ML estimates

## Sr₂AlGeAs (P2₁/m), germanium-on-aluminum antisite defect (GeAl), in the growth that favours it most
ML-r2SCAN+rVV10 with HSE06 band edges results
remark: further charges may be stable
formation energy ΔEf with the Fermi level at the center of the bandgap: 0.73 eV